Machine-learning estimates, not calculations

compound  system  theory  binding energy (positive if they attract) (N_O(0) + W_Ge(0) → N_O–W_Ge(0)) [eV]
quartz-type GeO2  N on O's site next to W on Ge's site  surrogate HSE06  1.77